Surrogate-model predictions (not calculations):

Formula	Space group	Functional	Static dielectric constant
Hg₃GeBr₂	C2/c, No. 15	ML-r2SCAN+rVV10	15.8